Approximate values from a learned model for possibly hypothetical materials:

We ran ML-DFT (r2SCAN) on GdAsO4 (P21/c, no. 14) and found that its strongest infrared line is 809 cm-1.

We ran ML-DFT (r2SCAN) on the calcium actinium tantalum nitride Ca2AcTaN4 (P-31m, no. 162) and found that its strongest infrared line is 479 cm-1.

When the lithium lanthanum tantalum oxide LiLa2TaO6 (P21/c, no. 14) is calculated with ML-DFT (r2SCAN), the strongest infrared line is 253 cm-1.

When Ca3Br4F2 (P21/m) is calculated with ML-r2SCAN+rVV10 and r2SCAN, the strongest infrared line is 299 cm-1.

We ran ML-r2SCAN+U+rVV10 and HSE06 on Ge2WF8 (P-1, no. 2) and found that its strongest infrared line is 478 cm-1.

When Mg2Sc2Cd3Se4S4 (P-1, no. 2) is calculated with ML-DFT (r2SCAN), the strongest infrared line is 233 cm-1.

When the strontium calcium copper oxide SrCaCuO3 (C2/m, no. 12) is calculated with ML-r2SCAN and HSE06, the strongest infrared line is 436 cm-1.

When SrZn(AsO4)(OLi) (P212121, no. 19) is calculated with ML-DFT (r2SCAN), the strongest infrared line is 782 cm-1.